Machine-learning estimates, not calculations

{"compound": "zinc-blende GaAs", "space_group": "F-43m", "system": "1NN complex of a single Fe atom replacing Ga with the Ga monovacancy", "method": "surrogate HSE06", "remark": "shallow levels aren't counted", "thermodynamic -2/-3 level above the valence band [eV]": 0.83}
{"compound": "diamond", "system": "1NN complex of the Si-on-C substitution with Cu at an interstitial site", "method": "estimated HSE06", "remark": "shallow levels aren't counted", "ε(0/-1) above the valence band maximum [eV]": 4.2}
{"compound": "zinc-blende ZnS", "system": "Ga on Zn's site next to a vacancy of S", "method": "ML-predicted HSE06", "remark": "shallow levels aren't counted", "transition level for +3/+1 relative to the VBM [eV]": 0.82}
{"compound": "monoclinic HfO2", "system": "first-neighbour pair formed by a single C atom replacing Hf and Ba on the Hf sublattice", "method": "surrogate HSE06", "remark": "shallow levels aren't counted", "ε(+1/0) − E_V [eV]": 0.59}
{"compound": "β-Ga2O3", "system": "Zr occupying one Ga site next to an interstitial Mn atom", "method": "ML-estimated HSE06", "remark": "shallow levels aren't counted", "E(+2/+1) − E_VBM [eV]": 3.14}
{"compound": "θ-Al2O3", "system": "complex of Cl replacing an O atom and S on the O site", "method": "estimated HSE06", "remark": "shallow levels aren't counted", "+3/+1 ionization level above the VBM [eV]": 0.94}
{"compound": "bulk hexagonal BN", "system": "O_i defect and the Ta_B substitutional defect on neighbouring sites", "method": "ML-HSE06", "remark": "shallow levels aren't counted", "(-1/-2) level measured from the valence band maximum [eV]": 5.22}
{"compound": "c-In2O3", "system": "S_O-Sn_In pair", "method": "estimated HSE06", "remark": "shallow levels aren't counted", "energy of the +3/+1 transition above the valence band top [eV]": 1.12}
{"compound": "tetragonal SrTiO3", "system": "Re_Sr substitution next to substitutional scandium on the titanium sublattice", "method": "surrogate HSE06", "remark": "shallow levels aren't counted", "+1/0 charge-state transition energy above the VBM [eV]": 2.75}
{"compound": "fluorite CaF2", "system": "nearest-neighbour configuration of one La atom in place of a host Ca atom and Ga at a site normally held by Ca", "method": "surrogate HSE06", "remark": "shallow levels aren't counted", "+2/0 charge-state transition energy above the VBM [eV]": 6.81}
{"compound": "bulk 2H-WSe2", "system": "complex of F at an interstitial site and a single Sn atom replacing W at nearest-neighbour separation", "method": "ML-HSE06", "remark": "shallow levels aren't counted", "-2/-3 level, VBM-referenced [eV]": 1.08}
{"compound": "4H-SiC", "space_group": "P63mc", "system": "Cl on C's site next to Ti on Si's site", "method": "ML-estimated HSE06", "remark": "shallow levels aren't counted", "0/-1 thermodynamic level (from VBM) [eV]": 2.73}
{"compound": "diamond cubic Si", "space_group": "Fd-3m", "system": "palladium in place of one silicon atom paired with an extra, interstitial sodium atom", "method": "ML-estimated HSE06", "remark": "shallow levels aren't counted", "position of the 0/-1 level above the VBM [eV]": 0.94}
{"compound": "monoclinic ZrO2", "system": "nearest-neighbour pair of interstitial C and N at a site normally held by O", "method": "ML-HSE06", "remark": "shallow levels aren't counted", "location of ε(+7/+3) above the valence band edge [eV]": 0.76}
{"compound": "diamond-cubic Ge", "space_group": "Fd-3m", "system": "In at a site normally held by Ge with Zn on the Ge sublattice as its nearest neighbour", "method": "ML-HSE06", "remark": "shallow levels aren't counted", "position of the -1/-2 level above the VBM [eV]": 0.33}
{"compound": "crystalline InGaZnO4, with Ga and Zn ordered in rows", "system": "Be occupying one In site with Zn on the Ga sublattice as its nearest neighbour", "method": "ML-predicted HSE06", "remark": "shallow levels aren't counted", "+1/0 thermodynamic level (from VBM) [eV]": 0.36}